Machine-learning estimates for materials that may not exist

Within ML-r2SCAN with hybrid band edges, the GaAs/P2O3 interface (remark: a learned potential made the glass; this method failed a lab check) is found to have a ΔE_c (P2O3 relative to GaAs) of 3.99 eV.
Within ML-r2SCAN with hybrid band edges, the Si/Dy0.6Zr0.4O1.24N0.31 interface (remark: a learned potential made the glass; this method failed a lab check; 4f levels left out) is found to have a ΔE_c (Dy0.6Zr0.4O1.24N0.31 relative to Si) of 1.25 eV.
Within ML-r2SCAN with hybrid band edges, the 4H-SiC/Tm0.5Be0.5O1.07N0.12 interface (remark: a learned potential made the glass; this method failed a lab check; 4f levels left out) is found to have a ΔE_c (Tm0.5Be0.5O1.07N0.12 relative to 4H-SiC) of 0.71 eV.
Within ML-r2SCAN with hybrid band edges, amorphous Si0.8P0.2O2.1 on GaN (remark: a learned potential made the glass; this method failed a lab check) is found to have a ΔE_c (Si0.8P0.2O2.1 relative to GaN) of 4.12 eV.